Rough figures, taken from calculations and perturbed at random

| Compound | Symmetry | System | Functional | Remark | Result |
|---|---|---|---|---|---|
| 2H-WS₂ | - | pair made of O incorporated on the S sublattice and O incorporated on the S sublattice (OS–OS) | approximate hybrid DFT (HSE06) | - | binding energy (positive if they attract) (O_S(0) + O_S(0) → O_S–O_S(0)) 0.69 eV |
| Si-I | - | pair made of interstitial Si and a substitutional S dopant (Siᵢ–S_Si) | approximate hybrid DFT (HSE06) | S_Si–Si_i(0) has rearranged away from the named sites | binding energy (positive if they attract) (between neutral defects) 3.7 eV |
| alpha-Al₂O₃ | - | pair made of H at an interstitial site and Ti incorporated on the Al sublattice (Hᵢ–Ti_Al) | approximate hybrid DFT (HSE06) | - | binding energy (positive if they attract) (Ti_Al(0) + H_i(+1) → Ti_Al–H_i(+1)) 0.33 eV |
| quartz (SiO₂) | #154 | pair made of Na at an interstitial site and C incorporated on the O sublattice (Naᵢ–C_O) | approximate hybrid DFT (HSE06) | C_O–Na_i(+2) may not be converged | binding energy (positive if they attract) (C_O(+1) + Na_i(+1) → C_O–Na_i(+2)) -0.2 eV |
| monoclinic HfO₂ | - | pair made of a vacant Hf site and Nb incorporated on the Hf sublattice (VHf–NbHf) | approximate hybrid DFT (HSE06) | Nb_Hf–v_Hf(-4) may not be converged; Nb_Hf–v_Hf can rearrange into a lower defect; v_Hf(-4) may not be converged | binding energy (positive if they attract) (Nb_Hf(0) + v_Hf(-4) → Nb_Hf–v_Hf(-4)) 1.05 eV |
| 4H-SiC | #186 | pair made of N incorporated on the C sublattice and Cl incorporated on the C sublattice (NC–ClC) | approximate hybrid DFT (HSE06) | Cl_C–N_C(+4) may not be converged | binding energy (positive if they attract) (Cl_C(+3) + N_C(+1) → Cl_C–N_C(+4)) -1.6 eV |
| B1 MgO | - | pair made of Ti incorporated on the Mg sublattice and Ga incorporated on the Mg sublattice (TiMg–GaMg) | approximate hybrid DFT (HSE06) | - | binding energy (positive if they attract) (Ga_Mg(+1) + Ti_Mg(+2) → Ga_Mg–Ti_Mg(+3)) -0.7 eV |
| monoclinic ZrO2 | P21/c | F on O's site next to Ga on Zr's site | approximate hybrid DFT (HSE06) | - | binding energy (positive if they attract) (between neutral defects) 4.53 eV |